{"formula": "ordered Sc0.125In0.875N", "sg": "Cm, No. 8", "xc": "ML-DFT (r2SCAN)", "predicted band gap [eV]": 0.64}
{"formula": "ZrO2/Zr3Ga interface", "xc": "ML-DFT (r2SCAN)", "remark": "a learned potential made the glass", "unrelaxed work of separation [J/m²]": 3.79}
{"formula": "melt-quenched amorphous aluminum zirconium lead tantalum oxide (Al0.53Zr0.25Pb0.15Ta0.07O1.62)", "xc": "ML-r2SCAN with HSE06's shift", "remark": "a learned potential made the glass; this method failed a lab check", "predicted Tauc gap [eV]": 4.48}
{"formula": "Ti2Pd3 contact to SiGe(110)", "xc": "ML-DFT (r2SCAN)", "interface energy [J/m²]": 0.12}
{"formula": "HoMg(100)/ZnGa2Se4(100)", "xc": "ML-r2SCAN+rVV10", "remark": "this method failed a lab check", "work of separation [J/m²]": 2.66}
{"formula": "GaSr3As3", "sg": "Cmce, No. 64", "xc": "ML-r2SCAN+rVV10", "mean electron effective mass [electron masses]": 0.48}
{"formula": "Sn2Co2Hf", "sg": "P4/nmm, No. 129", "case": "(001) facet", "xc": "ML-DFT (r2SCAN)", "work function [eV]": 4.43}
{"formula": "ordered Cs0.5K0.5GeBiS3", "sg": "Cm, No. 8", "xc": "ML-r2SCAN+rVV10", "hole mass [m_e]": 1.16}